ML estimates for materials that may not exist (not simulated directly):

| Crystal | Space group | System | Functional | Remark | Result |
|---|---|---|---|---|---|
| CaNd2RhO6 | No. 14 | - | ML-HSE06 | 4f levels left out | estimated energy gap 1.7 eV |
| ordered CdTe0.5Se0.5 | No. 8 | Pm_Cd | ML-HSE06 | further charges may be stable; 4f levels left out | donor level (0/+1) above Ev 1.3 eV |
| (0 1 0)-oriented AgInSeS surface | No. 9 | from the bulk band edges | ML-r²SCAN | - | ionisation energy 5.8 eV |
| P0.9Sc0.1O2.4/InGaAs2 heterojunction | - | - | ML-r2SCAN with hybrid band edges | a learned potential made the glass; this method failed a lab check | barrier height for electrons going from InGaAs2 to P0.9Sc0.1O2.4 5.0 eV |